ML-DFT-r2SCAN predicts that Cu2CaSiS4 in I-42m has a shear modulus of 20.3 GPa.
ML-r²SCAN+U gives V₄NiO₁₁ in P2₁/c a bulk modulus of 48.2 GPa.
ML-DFT-r2SCAN gives amorphous Ge₅₁Te₃₅Se₁₄ (at.%) (remark: a learned potential made the glass) a static dielectric constant of 29.0.
ML-DFT-r2SCAN gives the point defect V_Cu (q = 0) in Cu₇AuLa₂ in P4̄m2 (Cu-rich) a defect formation energy of 0.47 eV.
ML-r²SCAN+rVV10 predicts that Fm-3m Au(111) on Pm-3m NiAl(110) (remark: this method failed a lab check) has a work of separation of 2.77 J/m².
ML-DFT-r2SCAN gives amorphous (ZrO₂)₀.₆₁₂(Al₂O₃)₀.₂₅(SiO₂)₀.₁₃₇ (remark: a learned potential made the glass) a static dielectric constant of 14.9.
ML-r²SCAN+rVV10 predicts that 2L-NiGa₂Se₄ (remark: this method failed a lab check) has a work of separation of 0.272 J/m².
ML-DFT-r2SCAN gives Ru₄Pd₆La₁₈Ac₁₂O₅ in P2₁ a shear modulus of 19.7 GPa.
ML-HSE06 + spin-orbit coupling gives the interface of AlAs with GaP, strained to GaAs (001) (remark: this method failed a lab check) an electron barrier from the first layer into the second of -0.07 eV.
ML-DFT-HSE06 predicts that AsO₂ in C2/c has an electronic permittivity of 3.63.
ML-r²SCAN+U gives CrMn₂NiO₆ in P1 a shear modulus of 91 GPa.
ML-DFT-HSE06 gives Ra₃Se₂O₉ in P6₃/mmc a predicted band gap of 3.93 eV.
ML-DFT-HSE06 gives BeCa₂H₂F₄ in I4̄2m a predicted band gap of 6.38 eV.
ML-DFT-r2SCAN gives a NbC/ZnS(110) Schottky contact an interface energy of 0.51 J/m².
ML-DFT-HSE06 gives the (101) NaRbO surface in P4/nmm (from the bulk band edges) an ionization energy of 2.55 eV.
ML-DFT-r2SCAN gives amorphous (BaO)₀.₅₉₂(Y₂O₃)₀.₂₁₈(Ta₂O₅)₀.₁₉ (remark: a learned potential made the glass) a static dielectric constant of 15.8.
ML-DFT-HSE06 gives the point defect Cr_Cu in NbTaCu₆Se₈ in F4̄3m (remark: further charges may be stable) a transition level above valence band (+1/0) of 0.45 eV.
ML-DFT-r2SCAN gives a Nb₂AlC/CdZnTe₂(110) Schottky contact an interface energy of 0.67 J/m².
ML-r²SCAN with HSE06 band edges gives a WB₂/GaAs(001) Schottky contact (remark: this method failed a lab check) an electron barrier of 0.51 eV.
ML-r²SCAN+rVV10 with HSE06 band edges gives delafossite PtCoO₂(011̄2) on top of orthorhombic Bi₂TeO₆(111) (remark: this method failed a lab check) an electron barrier of 0.48 eV.
ML-r²SCAN+rVV10 predicts that Ge₁₂H₁₂N₂ in P1̄ has a hole mass of 0.81 m_e.
ML-DFT-HSE06 gives K3Bi2NpTe6 in C2/m a predicted band gap of 1.99 eV.
ML-DFT-r2SCAN gives Pt₄Ag₆CrMn₂Mg₈ in C2/m an energy of formation of -0.41 eV/atom.
ML-DFT-r2SCAN gives Au with Mn in solid solution (500 K) a free energy of segregation to grain boundaries of -0.05 eV.
ML-DFT-r2SCAN predicts that the (100) Cu₄B₃Au₄ surface in P1̄ has a work function of 4.89 eV.
an ML model of a learned potential gives amorphous As41S38Se21 a density of 3.47 g/cm³.
ML-r²SCAN with HSE06 band edges predicts that the point defect Al_Mg in MgCN₂ in P6₃/mmc (remark: further charges may be stable) has a transition level above valence band (+1/0) of 3.54 eV.
ML-DFT-r2SCAN predicts that Pd₄Ir₃Ga₂Mn₃ in P6₃mc has a bulk modulus of 188 GPa.
ML-r²SCAN+rVV10 with HSE06 band edges gives CuZn(110)/HfGeO₄(001) an electron barrier of 1.71 eV.
ML-DFT-r2SCAN predicts that the (213̄1) Al₃O₃N surface in P6₃/m has an ionization energy of 5.46 eV.
ML-r²SCAN+rVV10 gives Al₈Ga₈GeSi₃As₈Se₄ in P222 a predicted band gap of 1.22 eV.
ML-r²SCAN+rVV10 predicts that LaGaN in P4/nmm has a bulk modulus of 99 GPa.